# Learned estimates of DFT results

amorphous Si51Y43Sc6 oxynitride with 27% N by ML-hybrid DFT (HSE06) (remark: a learned potential made the glass) -> predicted E_gap (incl. tail states) 4.5 eV
AuLaSe2 (Pbcm) by ML-r²SCAN+rVV10 -> incompressibility 62 GPa
amorphous 34.7Al2O3·30.6La2O3·34.7SiO2 by ML-DFT (r2SCAN) (remark: a learned potential made the glass) -> energy of formation per atom -3.3 eV per atom
AlInGa2P4 (P-43m), P vacancy by ML-hybrid DFT (HSE06) (remark: further charges may be stable) -> acceptor ionization energy (0/1−) 1.4 eV